Surrogate-model predictions

Formula	Method	Remark	Work of separation [J/m²]
Pd(111)/B-terminated aluminium diboride-type ScB₂(0001) interface	ML-r2SCAN+rVV10	this method has passed no lab check, and failed one on pairs that react	4.68
cubic PdCu₃(100) on rhombohedral Sb₂Te₃(0001)	ML-r2SCAN+rVV10	this method failed a lab check: work of separation	1.36
P-3m1 Zr5Te6(10-10) on Pmn21 Cu2ZnSiS4(010)	ML-r2SCAN+rVV10	this method failed a lab check: work of separation	0.41
tetragonal Fe₂B(101) on cubic CsPbBr₃(110)	ML-r2SCAN+rVV10	this method failed a lab check: work of separation	0.65
RuAl(110) on CaTiO3(100) (orthorhombic perovskite structure)	ML-r2SCAN+rVV10	this method failed a lab check: a work of adhesion's change between two substrates	1.5
fcc Al(100) on perovskite PrScO₃(001)	ML-r2SCAN+rVV10	this method failed a lab check: work of separation	1.48
trigonal Ti₆O(0001) on rhombohedral Bi₃Se₄(0001)	ML-r2SCAN+rVV10	-	3.22
cubic TiC(100) on trigonal CdAs₂O₆(101̄0)	ML-r2SCAN+rVV10	this method failed a lab check: work of separation	2.06
hexagonal PdTe(101̄0) on orthorhombic LaScO₃(100)	ML-r2SCAN+rVV10	this method failed a lab check: work of separation	0.71
CuPd(110)/rock salt-type VN(110) interface	ML-r2SCAN+rVV10	this method has passed no lab check, and failed one on pairs that react	3.13
orthorhombic HfSi(001) on orthorhombic Nb₅B₆(010)	ML-r2SCAN+rVV10	-	3.9
Pbcn Mo2C(010) on P4/mmm FePt(001)	ML-r2SCAN+rVV10	-	4.67
orthorhombic Sc₂Te₃(001) on tetragonal Cu₂S(101)	ML-r2SCAN+rVV10	-	0.6
hexagonal MoN(101̄0) on rhombohedral Ni₃Se₂(101̄1)	ML-r2SCAN+rVV10	-	1.78
Ce(001) on ZrN(110) (rock salt structure)	ML-r2SCAN+rVV10	this method has passed no lab check, and failed one on pairs that react	2.86
anti-ThCr2Si2-type Gd₂BiO₂(101) on orthorhombic Rb₂PtS₂(011)	ML-r2SCAN+rVV10	this method failed a lab check: work of separation	0.68